Estimates for ideal, clean interfaces

## SrPd5(10-10) (P6/mmm) with a niobium nitride (100) (Fm-3m) overlayer
estimated r²SCAN+rVV10 results
work of separation per unit area: 2.79 J m⁻²

## tungsten(100) (Im-3m) with a CoSn(0001) (P6/mmm) overlayer
estimated r²SCAN+rVV10 results
work of separation per unit area: 5.21 J m⁻²

## ScNi2(100) (Fd-3m) with a dimolybdenum nitride (001) (I4_1/amd) overlayer
estimated r²SCAN+rVV10 results
work of separation per unit area: 3.32 J m⁻²

## P-6m2 NbN(10-12) on Pm-3m PrHg(110)
estimated r²SCAN+rVV10 results
work of separation per unit area: 3.06 J m⁻²

## P63/mmc Ru(10-10) on Fm-3m Rh2P(111)
estimated r²SCAN+rVV10 results
work of separation per unit area: 3.7 J m⁻²

## Ag3Sn(100) (Pmmn) with a Hf3Te2(001) (I4/mmm) overlayer
estimated r²SCAN+rVV10 results
work of separation per unit area: 0.57 J m⁻²

## KGa3(112) (I-4m2) with a silver(110) (Fm-3m) overlayer
estimated r²SCAN+rVV10 results
remark: this method failed a lab check: work of separation
work of separation per unit area: 1.54 J m⁻²

## nickel ditelluride (0001) (P-3m1) with an YGa2(0001) (P6/mmm) overlayer
estimated r²SCAN+rVV10 results
work of separation per unit area: 2.14 J m⁻²

## tantalum nitride (10-11) (P-62m) with a LaRu2(100) (Fd-3m) overlayer
estimated r²SCAN+rVV10 results
work of separation per unit area: 3.49 J m⁻²

## PdP2O6(010) (Pmna) with a palladium diarsenide (110) (Pa-3) overlayer
estimated r²SCAN+rVV10 results
remark: this method failed a lab check: work of separation
work of separation per unit area: 0.64 J m⁻²

## dysprosium oxide (110) (Ia-3) with a gadolinium orthogallate (100) (Pnma) overlayer
estimated r²SCAN+rVV10 results
work of separation per unit area: 1.92 J m⁻²

## dititanium nitride (110) (P4_2/mnm) with an YGe(111) (Cmcm) overlayer
estimated r²SCAN+rVV10 results
work of separation per unit area: 2.66 J m⁻²

## CaTi2O4(010) (Cmcm) with a titanium(0001) (P6_3/mmc) overlayer
estimated r²SCAN+rVV10 results
work of separation per unit area: 4.14 J m⁻²

## TiGa3(001) (I4/mmm) with a bismuth ruthenate (100) (Fd-3m) overlayer
estimated r²SCAN+rVV10 results
work of separation per unit area: 2.57 J m⁻²

## indium nitride (10-10) (P6_3mc) with a SrHg(100) (Pm-3m) overlayer
estimated r²SCAN+rVV10 results
remark: this method failed a lab check: work of separation
work of separation per unit area: 1.88 J m⁻²

## CuPN2(110) (I-42d) with a platinum diselenide (0001) (P-3m1) overlayer
estimated r²SCAN+rVV10 results
remark: this method failed a lab check: work of separation
work of separation per unit area: 0.61 J m⁻²

## barium metasilicate (001) (P2_12_12_1) with a MnPd(110) (P4/mmm) overlayer
estimated r²SCAN+rVV10 results
remark: this method failed a lab check: work of separation
work of separation per unit area: 0.85 J m⁻²

## SrNbO3(010) (Pnma) with a ZrRh3(100) (Pm-3m) overlayer
estimated r²SCAN+rVV10 results
work of separation per unit area: 3.21 J m⁻²

## Sn(100) on YSi(010) (CrB structure)
estimated r²SCAN+rVV10 results
remark: this method has passed no lab check, and failed one on pairs that react
interface separation energy: 1.75 J m⁻²

## I4/mmm Ba2ZrS4(001) on Fm-3m NaCl(100)
estimated r²SCAN+rVV10 results
work of separation per unit area: 0.33 J m⁻²

## AlInAs2(100) (P-4m2) [zincblende (110)] with an indium nitride (11-20) (P6_3mc) overlayer
estimated r²SCAN+rVV10 results
work of separation per unit area: 1.52 J m⁻²

## dimolybdenum carbide (101) (Pbcn) with a titanium diboride (0001) (P6/mmm) overlayer
estimated r²SCAN+rVV10 results
work of separation per unit area: 5.2 J m⁻²

## P21/m HfTe3(001) on P63/m Nb3S4(11-20)
estimated r²SCAN+rVV10 results
work of separation per unit area: 0.33 J m⁻²

## Fm-3m Ag(111) on I-42d SiO2(101)
estimated r²SCAN+rVV10 results
remark: this method failed a lab check: work of separation
work of separation per unit area: 1.59 J m⁻²